compound & symmetry & method & estimated band gap [eV] \\
\hline
Tl8PdI6 & Fm-3m & ML-r2SCAN+rVV10 & 0.65 \\
In$_{16}$Cd$_{4}$As$_{12}$P$_{4}$SeS$_{3}$ & P$\bar{1}$ & ML-r2SCAN+rVV10 & 0.38 \\
Al$_{2}$CoSc$_{6}$ & P$\bar{6}$2m & ML-r2SCAN & 0.00 \\
Ga$_{4}$Zn$_{5}$Cd$_{2}$ & C2/m & ML-r2SCAN & 0.00 \\